Learned estimates of DFT results for possibly hypothetical materials (not calculations)

P (R-3m), dilute Ga solute by ML-r²SCAN+rVV10 => solution energy relative to the elemental solute 0.42 eV
Ti<sub>2</sub>Cu<sub>5</sub>BaB<sub>2</sub> (P4/mbm) by ML-DFT (r2SCAN) => unscreened plasma frequency 2.76 eV
BN (P63mc), N migration by the vacancy mechanism, charge: -3, path: the easiest by ML-r²SCAN on a learned potential's paths => activation energy for migration 4.32 eV
amorphous Ge27As16S44Te13 by ML-r²SCAN+D3 (remark: a learned potential made the glass) => form. energy -0.12 eV atom⁻¹
film of RhTe on In<sub>2</sub>AsP (001) by ML-DFT (r2SCAN) => interfacial energy 0.42 J/m2
Re impurity in Ta at T = 750 K by ML-DFT (r2SCAN) => Gibbs free energy of grain boundary segregation -0.14 eV
LaSc<sub>3</sub>N<sub>4</sub> (P2/c) by ML-DFT (r2SCAN) => high-frequency dielectric constant ε<sub>∞</sub> (r2SCAN) 10.8
Li<sub>5</sub>AlTe<sub>4</sub>(012) (Pmmn) by ML-DFT (r2SCAN) => ionization potential (IP) 5.18 eV
Rb2Li2CeTe4 (C2/m) by ML-hybrid DFT (HSE06) => predicted bandgap energy 1.26 eV
YAgTe<sub>2</sub> (P-42<sub>1</sub>m), zirconium-on-yttrium substitution (ZrY) by ML-r²SCAN+rVV10 with HSE06 band edges (remark: further charges may be stable) => acceptor ionization energy (0/−) 1.39 eV
Se5Sn3Te (P63/mcm) by an ML model of the bands' velocities (r²SCAN, with PBEsol's spin-orbit correction) => r2SCAN plasma frequency 1.25 eV
CsBa<sub>2</sub>Sc<sub>3</sub>SnF<sub>18</sub> (P-1) by ML-DFT (r2SCAN) => modulus of rigidity 22.3 GPa
BiAlTeO<sub>6</sub> (P312) by ML-DFT (r2SCAN) => ΔE<sub>f</sub> -1.84 eV atom⁻¹
a-GeSbSe (atomic ratio Ge:Sb:Se = 39:15:46) by ML-r²SCAN+rVV10 (remark: a learned potential made the glass) => density 4.98 g/cm³
TiNi15Al4 (P4/mmm) by ML-DFT (r2SCAN) => unscreened plasma frequency 2.89 eV
Ti<sub>5</sub>Sn<sub>2</sub>NTe (P4/mmm) by ML-r²SCAN+rVV10 => predicted bandgap energy 0.00 eV
BaRhPdAs<sub>2</sub>(1110) (I-4m2) by ML-DFT (r2SCAN) => fluorine adsorption energy calculated with the r²SCAN functional -1.56 eV
Pd3B on GaN(0001) by ML-r²SCAN with HSE06 band edges (remark: this method failed a lab check) => electron injection barrier 1.22 eV
Cd<sub>4</sub>Al<sub>6</sub>MoO<sub>16</sub> (I-43m), lithium-on-cadmium substitution (LiCd) by ML-hybrid DFT (HSE06) (remark: further charges may be stable) => acceptor ionization energy (0/−) 1.08 eV
LuAl<sub>3</sub>O<sub>6</sub> (P6<sub>3</sub>/m) by ML-DFT (r2SCAN) => high-frequency dielectric constant ε<sub>∞</sub> (r2SCAN) 3.24
ordered MgTe<sub>0.5</sub>Se<sub>0.5</sub>(11-20) (R3m), from the bulk band edges by ML-r²SCAN+rVV10 => ionization potential (IP) 5.91 eV
SrCuO<sub>2</sub> (P4/mmm), neutral oxygen-site vacancy (VO), O-rich by ML-DFT (r2SCAN) => formation energy E<sub>f</sub> 2.33 eV
RaAgSCl(110) (C2), from the bulk band edges by ML-hybrid DFT (HSE06) => ionization potential (IP) 4.99 eV
film of Mo<sub>3</sub>Ga on GaSb (100) by ML-DFT (r2SCAN) => interfacial energy 1.45 J/m2
Ga<sub>0.6875</sub>In<sub>0.3125</sub>As/InP<sub>0.75</sub>As<sub>0.25</sub> heterojunction, pseudomorphic on GaSb(001) by ML-HSE06 + spin-orbit coupling (remark: this method failed a lab check) => electron barrier from In<sub>0.3125</sub>Ga<sub>0.6875</sub>As into InAs<sub>0.25</sub>P<sub>0.75</sub> 0.27 eV
Fr<sub>2</sub>Pd<sub>3</sub>S<sub>4</sub> (Fmmm) by ML-hybrid DFT (HSE06) => predicted bandgap energy 2.31 eV
LuSc<sub>2</sub>Ru<sub>5</sub>W<sub>2</sub> (I-4m2) by ML-DFT (r2SCAN) => direction-averaged coefficient of linear thermal expansion (CLTE) at room temperature 6.8 ×10⁻⁶ K⁻¹
Pd<sub>5</sub>Te<sub>4</sub> (P2/c) by ML-r²SCAN+rVV10 => predicted bandgap energy 0.00 eV
Nb<sub>9</sub>W (P2<sub>1</sub>/m) by ML-DFT (r2SCAN) => ΔE<sub>f</sub> -0.01 eV atom⁻¹
a-Si–Sc–Hf–Al–O (22.5 at.% Si, 4.5 at.% Sc, 4.2 at.% Hf, 3.5 at.% Al and 65.3 at.% O) by ML-r²SCAN+rVV10 (remark: a learned potential made the glass) => elastic modulus 78 GPa
AlSO2Cl3 (P-1) by ML-r²SCAN+rVV10 (remark: without LO-TO splitting) => highest Γ-point phonon frequency 1206 cm-1
La<sub>3</sub>BiO<sub>4</sub>Br<sub>4</sub> (Pmm2) by ML-DFT (r2SCAN) => high-frequency dielectric constant ε<sub>∞</sub> (r2SCAN) 4.61